Learned estimates of DFT results for possibly hypothetical materials (not calculations)

When Sr2Zn5Si [Cmcm] is calculated with ML-DFT (r2SCAN), the K_0 is 53 GPa.
When the BaTiO3–PbTiO3 heterointerface, coherently strained to (001)-oriented CaZr0.5Ge0.5O3 is calculated with an ML model of a dielectric-dependent hybrid with spin–orbit coupling (remark: this method failed a lab check), the VBO (BaTiO3 − PbTiO3) is -1.00 eV.
We ran ML-HSE06 with spin–orbit coupling on GaP/Al0.625Ga0.375As on Ge(110) (remark: this method failed a lab check) and found that its VBO (GaP − Al0.625Ga0.375As) is 0.02 eV.
When Ag(111) on Si-ended La2SiO5(010) (X1 oxyorthosilicate structure) is calculated with ML-r2SCAN+rVV10 with HSE06 band edges, the electron Schottky barrier is 2.43 eV.
When Zr3Mn2Pt [P4/mmm, tetragonal] is calculated with ML-DFT (r2SCAN), the formation energy from the elements is -0.36 eV per atom.
We ran ML-DFT (r2SCAN) on the (10-12) facet of Ca5Si3 [P6_3/mcm, hexagonal] and found that its surface energy γ is 0.70 J m-2.
When a neutral V vacancy in V2Co2GaSb [I-42d] (V-rich) is calculated with ML-DFT (r2SCAN), the energy of formation is 2.99 eV.
When an yttrium-on-tin substitution in SrSnO3 [I4/mcm, tetragonal] is calculated with ML-DD-RSH-CAM (remark: further charges may be stable), the donor level (+/0) above E_v is 1.35 eV.
When the a-SiO2/a-HfO2 interface with Eu–Nb oxide interlayer (cation ratio 75:25) is calculated with ML-DFT (r2SCAN) (remark: a learned potential made the glass; this method failed a lab check; the HfO2 is largely crystalline), the gate threshold voltage shift is -0.315 V.
When bilayer HgCdAsBr is calculated with ML-r2SCAN+rVV10 (remark: this method failed a lab check), the reversible work of separation per unit interface area is 0.356 J m-2.
When amorphous Hf55Al45 oxynitride with 25% N is calculated with ML-r2SCAN+rVV10 (remark: a learned potential made the glass), the energy of formation from the elements is -2.98 eV per atom.
When the (21-31) facet of Hf3Fe3AlAs2 [P-62m, hexagonal] is calculated with ML-BEEF-vdW, on RPBE's structures, the E_ads(O) from BEEF-vdW is -2.56 eV.
We ran ML-r2SCAN+rVV10 on Ca4Mg2As3P [P1] and found that its hole effective mass m_h* is 0.65 mₑ.
When a carbon-on-oxygen substitution in Rb2WO4 [C2/m, monoclinic] is calculated with ML-hybrid DFT (HSE06) (remark: further charges may be stable), the acceptor level (0/−) above E_v is 4.30 eV.
When a neutral missing lithium atom in Li3Y2TiS6 [C2/m, monoclinic] (lithium-rich environment) is calculated with ML-DFT (r2SCAN), the energy of formation is 1.96 eV.
We ran ML-DFT (r2SCAN) on amorphous Si75Ta12Al13 oxynitride with 7% N (remark: a learned potential made the glass) and found that its form. energy is -2.77 eV per atom.